Ba3SrP4O14 in Imma
functional: ML-r2SCAN
predicted direct-gap volume deformation potential a$_V$: -4.20 eV

Na2CdTeS in Ima2
functional: ML-r2SCAN
predicted direct-gap volume deformation potential a$_V$: -2.03 eV

C$_4$H$_2$O$_2$SCl$_2$ in No. 15
functional: ML-r2SCAN
predicted direct-gap volume deformation potential a$_V$: 0.95 eV

double perovskite tricalcium tellurate
functional: ML-r2SCAN
predicted direct-gap volume deformation potential a$_V$: -7.93 eV

C$_2$H$_8$ClP$_5$O in No. 11
functional: ML-r²SCAN+rVV10
predicted direct-gap volume deformation potential a$_V$: 1.01 eV

Li$_2$BO$_4$ in No. 74
functional: ML-r²SCAN+U
predicted direct-gap volume deformation potential a$_V$: -0.03 eV

LiCd$_2$GaSe$_4$ in No. 121
functional: ML-r2SCAN
predicted direct-gap volume deformation potential a$_V$: -2.94 eV

BaCuFeO3 in I4mm
functional: ML-r²SCAN+U
predicted direct-gap volume deformation potential a$_V$: -1.36 eV

Cu$_2$GaSbO$_6$ in No. 225
functional: ML-r2SCAN
predicted direct-gap volume deformation potential a$_V$: -2.26 eV

ZrTeSeS$_8$ in No. 118
functional: ML-r²SCAN+rVV10
predicted direct-gap volume deformation potential a$_V$: 1.71 eV

C$_{18}$H$_{12}$F$_2$O$_4$Zn in No. 2
functional: ML-r²SCAN+rVV10
predicted direct-gap volume deformation potential a$_V$: 1.03 eV

LiInF$_4$ in No. 88
functional: ML-r2SCAN
predicted direct-gap volume deformation potential a$_V$: -5.00 eV

Sr10La2Sc3Ag5O20 in P3m1
functional: ML-r2SCAN
predicted direct-gap volume deformation potential a$_V$: -1.16 eV

Hf4V2O13 in C2/c
functional: ML-r2SCAN
predicted direct-gap volume deformation potential a$_V$: -0.79 eV

Mg2SiSe2S2 in Pn-3
functional: ML-r²SCAN+rVV10
predicted direct-gap volume deformation potential a$_V$: 0.95 eV

BiMg$_2$O$_2$(AsO$_4$) in No. 63
functional: ML-r2SCAN
predicted direct-gap volume deformation potential a$_V$: -1.55 eV